Machine-learning estimates:

[ML-r2SCAN with HSE06 band edges] SiS2 in I-42d, Si-site As, in the growth limit that most favours this defect (remark: further charges may be stable): formation energy with the Fermi level at midgap = 1.2 eV
[an ML model of the study of a defect (r2SCAN, against HSE06's band edges)] Ta2O5 in C2/c, Se interstitial (remark: further charges may be stable): E_f(defect) at E_F = (E_V + E_C)/2 for the most favorable chemical potentials = 2.3 eV
[ML-r2SCAN with HSE06 band edges] Ca5Ga6O14 in Cmc21, O-site H, in the growth limit that most favours this defect (remark: further charges may be stable): formation energy with the Fermi level at midgap = 0.3 eV
[ML-r2SCAN with HSE06 band edges] Cu2CoSiSe4 in Pmn21, Se monovacancy, in the growth limit that most favours this defect (remark: further charges may be stable): formation energy with the Fermi level at midgap = 2.1 eV
[ML-r2SCAN+rVV10 with HSE06 band edges] MgZnSn2As4 in I-4, Zn-site Ag, in the growth limit that most favours this defect (remark: further charges may be stable): formation energy with the Fermi level at midgap = 0.7 eV
[an ML model of the study of a defect (r2SCAN, against HSE06's band edges)] CdSnO3 in Pnma, Cd on Sn's site (remark: further charges may be stable): E_f(defect) at E_F = (E_V + E_C)/2 for the most favorable chemical potentials = 3.6 eV
[ML-r2SCAN+rVV10 with HSE06 band edges] MgHg2S3 in Cmc21, Mg-site Al, in the growth limit that most favours this defect (remark: further charges may be stable): formation energy with the Fermi level at midgap = -0.6 eV
[ML-r2SCAN with HSE06 band edges] ordered In1.5Ga0.5O3 in R-3, O-site Cl, in the growth limit that most favours this defect (remark: further charges may be stable): formation energy with the Fermi level at midgap = 0.3 eV
[ML-r2SCAN with HSE06 band edges] K7Nb(SO4)6 in R-3, Nb monovacancy, in the growth limit that most favours this defect (remark: further charges may be stable): formation energy with the Fermi level at midgap = 4.6 eV
[ML-r2SCAN+rVV10 with HSE06 band edges] InSiSe3 in P-31m, H interstitial, in the growth limit that most favours this defect (remark: further charges may be stable): formation energy with the Fermi level at midgap = 1.2 eV
[an ML model of the study of a defect (r2SCAN, against HSE06's band edges, with one trapped carrier's self-interaction removed)] ordered Ga0.125Al0.875N in Cm, Ga-site Si (remark: further charges may be stable): E_f(defect) at E_F = (E_V + E_C)/2 for the most favorable chemical potentials = -0.3 eV
[ML-r2SCAN with HSE06 band edges] Tm5Lu3O12 in R-3, interstitial Lu, in the growth limit that most favours this defect (remark: further charges may be stable): formation energy with the Fermi level at midgap = -0.2 eV
[an ML model of the study of a defect (r2SCAN+rVV10, against HSE06's band edges)] BaNa2SiS4 in I222, O interstitial (remark: further charges may be stable): E_f(defect) at E_F = (E_V + E_C)/2 for the most favorable chemical potentials = 1.7 eV
[an ML model of the study of a defect (r2SCAN, against HSE06's band edges)] Cu2HgGeS4 in Pmn21, P interstitial (remark: further charges may be stable): E_f(defect) at E_F = (E_V + E_C)/2 for the most favorable chemical potentials = 2.8 eV
[an ML model of the study of a defect (r2SCAN+rVV10, against HSE06's band edges)] As2Te2Se in R-3m, C interstitial (remark: further charges may be stable): E_f(defect) at E_F = (E_V + E_C)/2 for the most favorable chemical potentials = 3.6 eV
[ML-r2SCAN with HSE06 band edges] SrZn(CO3)2 in R-3, interstitial Sr, in the growth limit that most favours this defect (remark: further charges may be stable): formation energy with the Fermi level at midgap = 5.3 eV
[ML-r2SCAN with HSE06 band edges] TmTaO4 in P2/c, interstitial Ta, in the growth that favours it most (remark: further charges may be stable): formation energy with the Fermi level at midgap = 1.6 eV
[ML-r2SCAN with HSE06 band edges] Ba3MgTa2O9 in P-3m1, Ta-site Zr, in the growth limit that most favours this defect (remark: further charges may be stable): formation energy with the Fermi level at midgap = -0.5 eV
[ML-r2SCAN+rVV10 with HSE06 band edges] RbDyCdSe3 in Cmcm, Se vacancy, in the growth that favours it most (remark: further charges may be stable): formation energy with the Fermi level at midgap = 1.4 eV
[an ML model of the study of a defect (r2SCAN+rVV10, against HSE06's band edges)] In4Sb3P in Pmm2, interstitial Li (remark: further charges may be stable): E_f(defect) at E_F = (E_V + E_C)/2 for the most favorable chemical potentials = 0.1 eV
[ML-r2SCAN with HSE06 band edges] Tl4P2O7 in P-3m1, O-site La, in the growth limit that most favours this defect (remark: further charges may be stable): formation energy with the Fermi level at midgap = 4.6 eV
[ML-r2SCAN with HSE06 band edges] GeSiO4 in P-421m, Ge vacancy, in the growth that favours it most (remark: further charges may be stable): formation energy with the Fermi level at midgap = 6.3 eV
[ML-r2SCAN+rVV10 with HSE06 band edges] Ca2ZnSb2 in Ibam, Ca on Zn's site, in the growth that favours it most (remark: further charges may be stable): formation energy with the Fermi level at midgap = 1.2 eV
[an ML model of the study of a defect (r2SCAN+rVV10, against HSE06's band edges)] Pb2SbI in R-3m, Bi interstitial (remark: further charges may be stable): E_f(defect) at E_F = (E_V + E_C)/2 for the most favorable chemical potentials = 2.2 eV